Neural-network predictions for possibly hypothetical materials (not calculations)

compound, symmetry, theory, ε(0)
CsBaLaSi2O7, P2_1/m, ML-DFT (r2SCAN), 12
Be2CdTe3, Cmc2_1, ML-r2SCAN and r2SCAN+rVV10, 9
Ba3RaNb2In2O12, Fm-3m, ML-r2SCANh, 30
LuInO3, P6_3cm, ML-r2SCAN+rVV10, 13
Ge2Te3, C2/c, ML-r2SCAN and r2SCAN+rVV10, 13
K2Al2In6Ge3Te7, Pmm2, ML-HSEsol, 14
GaSBr, R3m, ML-HSE06+D3, 8
LiIn(SeO4)2, Pnma, ML-r2SCAN+U and HSE06, 8
Al2MoO5, P-1, ML-DFT (r2SCAN), 15
Zn6Ga4Fe9MoO27, R-3m, "ML-r2SCAN+U, with HSE06's ε∞", 13
Ba2Cu2US5, C2/m, ML-DFT (r2SCAN), 15
CsAlO2, Pna2_1, ML-DFT (r2SCAN), 9